{"formula": "P₂O₅", "sg": "P2₁2₁2₁", "xc": "ML-DFT-r2SCAN", "remark": "without LO-TO splitting", "highest optical phonon frequency at Γ [cm^-1]": 1375}
{"formula": "Sr2BaH6", "sg": "P-62m", "xc": "ML-DFT-r2SCAN", "incompressibility [GPa]": 38}